Crystal  Space group  Theory  Remark  Result
C2 Ga19 Ge3 Sr6  I4̄2m  ML-DFT (r2SCAN)  -  predicted band gap 0.00 eV
Mg5Te2Se2S  P41  ML-DFT (r2SCAN)  -  mean κ_lat at 300 K with no phonon–isotope scattering (r2SCAN phonon BTE) 6.6 W/(m K)
amorphous Si₀.₆₄Ta₀.₃₆O₀.₉₃₆N₀.₈₃  -  ML-r²SCAN+rVV10  a learned potential made the glass  Young's modulus 135 GPa
crystalline Hf3YN4 on amorphous HfSiO4 with 4.5 O/nm² between them  -  ML-DFT (r2SCAN)  a learned potential made the glass  rigid work of separation 3.63 J/m^2
Lu1 O1  Fddd  ML-r²SCAN+rVV10  -  incompressibility 110 GPa
interface of Ba₀.₅Pb₀.₅ZrO₃ with SrZr₀.₅Ge₀.₅O₃, coherently strained to (001)-oriented Ca₀.₅Pb₀.₅SnO₃  -  an ML model of a dielectric-dependent hybrid+SOC  this method failed a lab check  VBM of the first layer relative to the second layer 0.97 eV
Mn2 Sr3 Zn4  C2/m  ML-DFT (r2SCAN)  -  G-modulus 17.7 GPa
Cu3In2GaO6  C2/m  ML-r²SCAN+U  -  ΔE_f -1.46 eV per atom